Machine-learning estimates, not calculations

With surrogate HSE06, we obtain for N on the O sublattice in the first coordination shell of one O atom in an interstitial position in baddeleyite (ZrO2) (remark: shallow levels aren't counted) a ε(+3/+2) measured down from the conduction band edge of 3.44 eV.